- Nb(110)–monolayer Bi2Se3 interface: ML-r2SCAN+rVV10 unrelaxed work of separation 5.31 J/m²
- monoclinic C4Hf7N8Sc2Ta3 (Cm, #8), (201) face: ML-DFT-r2SCAN work function 2.92 eV
- Sr2Rh3Y4Sn (P4/n): ML-DFT-r2SCAN energy of formation -0.62 eV per atom
- rhombohedral Ge3In9La15Si2 (R3m, #160), (11-23) face: ML-DFT-r2SCAN work function 3.11 eV
- diamond(111) covered by Sn: ML-DFT-r2SCAN interface energy 3.46 J/m²
- triclinic Ga2O6SrTi (P1, #1): ML-DFT-r2SCAN electronic permittivity 3.82
- Zn2ZrO4 (Pnma): ML-DFT-r2SCAN mean lattice thermal conductivity with one isotope of each element at 300 K by the Boltzmann equation in r2SCAN 8.0 W/(m K)
- LaErSc2O6 (Pmc21), (011) surface, from the bulk band edges: ML-DFT-r2SCAN (remark: 4f levels left out) ionization potential 5.45 eV
- tetragonal YbCdH6C2N6 (I-4m2, #119): ML-DFT-r2SCAN plasma frequency 0.62 eV
- triclinic Ag2AlSbSe4 (P1, #1): ML-DFT-HSE06 estimated band gap 1.51 eV
- amorphous Sn48Mg37Zn10As5 oxide: ML-r2SCAN+rVV10 (remark: a learned potential made the glass) density 5.44 g/cm³
- Re(0001) in contact with HfSiO4(101): ML-r2SCAN+rVV10 with HSE06 band edges electron barrier 3.54 eV
- Hf5Zr5Si3Sn3H2 (Amm2), (231) surface: ML-RPBE adsorption energy of O by RPBE -2.78 eV
- trigonal Al12Cu3Tb7 (P31m, #157): ML-DFT-HSE06 (remark: 4f levels left out) estimated band gap 0.00 eV
- β-YSF(0001)/orthorhombic SiS2(100) heterojunction: ML-r2SCAN+rVV10 with HSE06 band edges valence offset (film less substrate) 0.48 eV
- c-BN(001) covered by WGe2: ML-DFT-r2SCAN interface energy 4.64 J/m²
- Si-Ga-O glass (cation ratio Si:Ga = 82:18): ML-r2SCAN+rVV10 (remark: a learned potential made the glass) formation energy -2.78 eV/atom
- ZnFeP2O7 (P-1): ML-r2SCAN+U+rVV10 and HSE06 static permittivity 8.5
- orthorhombic AgTaO3 (silver tantalate) (Pnma, #62), point defect H_i: an ML model of the study of a defect (r2SCAN, against HSE06's band edges) (remark: further charges may be stable) defect's formation energy in mid-gap, under the growth that favours it 0.58 eV
- Al(V) alloy at 800 K: ML-DFT-r2SCAN free energy of segregation to grain boundaries -0.22 eV
- film of face-centered cubic Ag(110) on FeVO4(101) (I4_1/amd): ML-r2SCAN+rVV10 with HSE06 band edges (remark: this method failed a lab check) electron barrier 0.40 eV
- NbO on β-Ga2O3(-201): ML-DFT-r2SCAN interface energy -2.58 J/m²
- Ti3Rh5 (Pbam), (010) surface: ML-DFT-r2SCAN work function 4.19 eV
- TiVSi2As2 (P4mm): ML-DFT-r2SCAN estimated band gap 0.00 eV